Output of a DFT surrogate for materials that may not exist (not first-principles results).

Calculations on migration of the Ga interstitial in monoclinic C4H8Cl3GaO in P2_1/m (ion charge: 2, path: the easiest) with ML-r2SCAN on a learned potential's paths yield a migration barrier of 0.65 eV. With ML-HSE06 on a learned potential's paths, we obtain for Ni vacancy (V_Ni) diffusion in rhombohedral ZrPa6Ni3O20 in R3 (ion charge: 2, path: the easiest) a migration barrier of 2.22 eV. With ML-r2SCAN on a learned potential's paths, we obtain for migration of the Cs interstitial in tetragonal HfCs2O2 in I4_1/amd (ion charge: 1, path: the easiest) a migration barrier of 0.22 eV. With ML-r2SCAN on a learned potential's paths, we obtain for Ag vacancy (V_Ag) diffusion in rhombohedral AgYO2 in R-3m (ion charge: 1, path: the easiest) a migration barrier of 0.78 eV. With ML-HSE06 on a learned potential's paths, we obtain for Co vacancy (V_Co) diffusion in orthorhombic Sr3CoTaO7 in Fmm2 (ion charge: 2, path: the easiest) a migration barrier of 1.79 eV. With ML-r2SCAN on a learned potential's paths, we obtain for Ti migration by the interstitial mechanism in Ti in Im-3m (path: the easiest) a migration barrier of 0.12 eV. With ML-r2SCAN on a learned potential's paths, we obtain for O migration by the vacancy mechanism in UV8In6O27 in P-62c (charge: -2, path: the easiest) a migration barrier of 0.61 eV. With ML-r2SCAN+rVV10 on a learned potential's paths, we obtain for migration of the P interstitial in rhombohedral molybdenum diphosphide (MoP2) in R3m (path: the easiest) a migration barrier of 0.56 eV.